Estimates, from a fitted model

For each compound: ML-estimated indentation hardness [GPa]; ML-estimated volume per atom V₀ [Å³]; ML-estimated thermal conductivity [W/(cm K)]; ML-estimated formation enthalpy [eV/atom]; ML-estimated point of fusion [kelvin]
ZrPb2O2: 2.81, 19.28, 0.142, -1.96, 1300
Co2HfPb: 6.4, 15.56, 0.173, -0.28, 1600
VF (Cmcm): 5.1, 12.09, 0.079, -2.04, 1500
LaPS4: 2.18, 24.1, 0.0162, -1.34, 1300
Co2B3: 16.0, 7.63, 0.338, -0.25, 1700
AgTe1.6Si2.4Au: 2.70, 22.9, 0.0131, -0.10, 960
GdZrTaTiNbC5: 18.7, 12.49, 0.154, -0.80, 2800
TaVMoW: 5.2, 15.74, 0.83, -0.10, 2500